Estimates, from a fitted model

compound | ML-estimated linear expansion coefficient [10⁻⁶/K]
Ni0.98W0.02 intermetallic = 13
HoTeY (F-43m) = 13
KRb12Ca4Br21 = 37
B6Sb (R-3m) = 5.2
SmBi3O6 = 12
Ti0.79V0.21 intermetallic = 9
silver monohydride (AgH) = 25
CaMn2 intermetallic = 17
holmium chromium boride (HoCrB4) = 7.3
strontium lanthanum niobium oxide (Sr2LaNbO6) = 9
Be13Zr = 9
Ru0.9Pt0.1 intermetallic = 7.0
BrCl = 50
barium lead carbide (Ba11Pb3C8) = 16
Al1.044Ni0.904Pt0.0144Pd0.0336 = 13
lanthanum chromium magnesium oxide (LaCr0.69Mg0.31O3) = 9
samarium vanadium sulfide (SmVS4) = 11
Mn3CoP0.0222N0.7178 = 14
silver calcium gallium fluoride (Ag2CaGaF7) = 19
Hf2MnPt5Si2 = 10
NaSr2ClO6 (P21/c) = 26
Mg3Mn3Te3F29 = 19
KCl0.08F0.92 = 35
MnCo1.29Al0.71O4 (Fd-3m) = 9
magnesium phosphide (MgP) = 12
I2O7 = 29
Sr2ErNbO6 = 9
Fe0.85Mn0.15 intermetallic = 12
Ba3ScH3F6 (P63/m) = 18
cadmium hydride (CdH2) (Fm-3m) = 26
P2Pt15 = 10
holmium lutetium palladium silicide (HoLuPd2Si2) = 12